Calculated results with some random noise added

We ran approximate HSE06 on sulfur substituting for oxygen in monoclinic HfO2 (remark: the host may rearrange around S_O(+6); S_O(+6) may not be converged) and found that its E(+6/+4) − E_VBM is 0.34 eV.